These calculated values have been blurred a little, so none is exact.

For a system consisting of W0.5Mo0.5S2/ZrS2 bilayer, the approximate r²SCAN+rVV10 with HSE06 band edges conduction band offset of Mo0.5W0.5S2 with respect to ZrS2 is 1.2 eV.
Q: What is the approximate HSE06 pairing energy (positive means attraction) for Fermi level at the host's own trapped hole's level for a zinc–zirconium defect pair (Zn_Ga–Zr_Ga) in beta-Ga2O3 (C2/m)? A: about -0.30 eV.
Q: What is the approximate PBE0 pairing energy (positive means attraction) for (B_Si-C_N)^+1 from B_Si^0 + C_N^+1 for B on Si's site next to C on N's site in β-Si3N4 (P63/m)? A: 1.25 eV.
As for H as an interstitial at the interface of AlAs on GaAs(001) (1.56×10¹⁴ per cm²) (remark: a nearly equal site gives another shift), the dopant energy at the interface relative to that in bulk AlAs with approximate HSE06 comes out at about 0.04 eV.
Using approximate r²SCAN, we find that the migration barrier height along [0 0 1] for Mg migration by the interstitial mechanism in HfSiO4 (I41/amd, zircon-type, charge +2) is about 0.49 eV.
The approximate HSE06 number for the pairing energy (positive means attraction) for neutral pair from neutral constituents of Si on In's site next to Zn on In's site in zinc-blende InP (F-43m) is 2.09 eV.
Note that the approximate HSE06 E(impurity at interface) − E(impurity in bulk Si) for Si0.5Ge0.5 on (001) Si with N substitution for either Ge or Si at the interface (1.69×10¹⁴ per cm²) (remark: another sort of site lies lower; the alloy is an ordered stand-in) is -0.2 eV.
For the ε(+2/+1) − E_v for a fluorine–fluorine defect pair (F_O–F_O) in monoclinic ZrO2, the approximate r²SCAN value is 3.9 eV.
The approximate r²SCAN with HSE06 band edges number for the electron Schottky barrier of C49-TiSi2 on Si(111), with segregated La (remark: this method failed its lab check) is 0.49 eV.
The approximate r²SCAN with HSE06 band edges functional places the hole Schottky barrier for crystalline W3Zn on amorphous Al2O3 with 2 O/nm² between them (remark: a learned potential made the glass; doubtful) at 4.2 eV.
In approximate r²SCAN, the metastable ε(−1/−2) − E_v associated with a vacancy on the silicon sublattice (V_Si) in zircon-type ZrSiO4 (remark: the host may rearrange around v_Si(-1); v_Si can rearrange into a lower defect) is about 2.28 eV.
For the bulk-to-site segregation energy of the Ga-doped a-Ti0.50(Si,Ge)0.50 contact on Si0.5Ge0.5 (sample 11, dopant on Si site 1 in the film, next to 2 Ge + 2 Si), approximate HSE06 with spin–orbit coupling yields about -0.8 eV.
